Task: estimate the ML-r2SCAN meta-GGA result for MgAs$_{2}$O$_{6}$ (C2/m).
Answer: ε$_{∞}$ 3.44

Task: estimate the ML-r2SCAN meta-GGA result for Gd2ErSb3O12 (P1).
Answer: clamped-ion permittivity ε$_{∞}$ computed with the r2SCAN functional 4.06

Q: What does ML-r2SCAN and HSE06 give for Ca$_{3}$MnO$_{3}$ (Cmcm)?
A: The ε$_{∞}$ is 4.69.

Q: What does ML-r2SCANh give for SrZnP$_{14}$ (Pnma)?
A: The ε$_{∞}$ is 8.3.

Task: estimate the ML-r2SCAN+U result for Lu$_{3}$MgO$_{6}$ (P$\bar{1}$).
Answer: ε$_{∞}$ 4.28

Q: What does ML-HSE06 hybrid DFT give for Mg$_{2}$Sn$_{3}$O$_{8}$ (P6$_{3}$mc)?
A: The ε$_{∞}$ is 3.39.

Task: estimate the ML-HSE06 hybrid DFT result for LaGaN$_{2}$ (C2/c).
Answer: ε$_{∞}$ 6.52

Task: estimate the ML-r2SCAN meta-GGA result for Zn$_{2}$Ca$_{3}$Si$_{5}$N$_{10}$ (I$\bar{4}$).
Answer: clamped-ion permittivity ε$_{∞}$ computed with the r2SCAN functional 4.60

Q: What does ML-r2SCAN+rVV10 and HSE06 give for C$_{16}$H$_{12}$AlN$_{2}$O$_{4}$ (P$\bar{1}$)?
A: The ε$_{∞}$ is 3.05.

Task: estimate the ML-r2SCAN meta-GGA result for CaScBO$_{4}$ (Pnma).
Answer: ε$_{∞}$ 3.43

Q: What does ML-HSE06 hybrid DFT give for tetragonal AlScNa$_{2}$Se$_{4}$ (I$\bar{4}$, No. 82)?
A: The ε$_{∞}$ is 4.17.

Q: What does ML-r2SCAN meta-GGA give for PtU$_{2}$S$_{4}$ (C2)?
A: The ε$_{∞}$ is 15.6.

Q: What does ML-HSE06 hybrid DFT give for Ba$_{10}$Zn$_{5}$Ni$_{5}$O$_{28}$ (Cm)?
A: The ε$_{∞}$ is 5.14.

Task: estimate the ML-HSE06 hybrid DFT result for GeSe (Pca2$_{1}$).
Answer: ε$_{∞}$ 11.6

Task: estimate the ML-HSE06 hybrid DFT result for RbNTeO$_{3}$F$_{4}$ (P$\bar{1}$).
Answer: ε$_{∞}$ 2.28

Task: estimate the ML-HSE06 hybrid DFT result for Cr$_{3}$TiO$_{6}$ (P1).
Answer: ε$_{∞}$ 5.76

Q: What does ML-HSE06 hybrid DFT give for CsMg(NO$_{2}$)$_{3}$ (R3)?
A: The ε$_{∞}$ is 2.41.

Task: estimate the ML-r2SCAN meta-GGA result for ordered Sr$_{0.5}$Ca$_{0.5}$ZnS$_{2}$O$_{8}$ (C2).
Answer: ε$_{∞}$ 2.71

Q: What does ML-r2SCAN+U+rVV10 and HSE06 give for Tl$_{2}$FeCl$_{4}$ (P2$_{1}$)?
A: The ε$_{∞}$ is 3.67.

Q: What does ML-HSE06 hybrid DFT give for ScTi$_{4}$In$_{3}$O$_{12}$F$_{4}$ (P2$_{1}$/m)?
A: The ε$_{∞}$ is 4.18.

Q: What does ML-HSE06 hybrid DFT give for La$_{6}$Te$_{6}$H$_{8}$C$_{9}$N$_{4}$ (P2$_{1}$/c)?
A: The ε$_{∞}$ is 6.30.

Q: What does ML-r2SCAN meta-GGA give for K$_{2}$CaNpTe$_{4}$ (P2/m)?
A: The ε$_{∞}$ is 6.25.

Q: What does ML-HSE06 hybrid DFT give for Cu$_{2}$MgSiSeS$_{3}$ (Cm)?
A: The ε$_{∞}$ is 5.68.

Q: What does ML-r2SCAN meta-GGA give for LuYGaSbO$_{7}$ (C2/c)?
A: The clamped-ion permittivity ε$_{∞}$ computed with the r2SCAN functional is 3.97.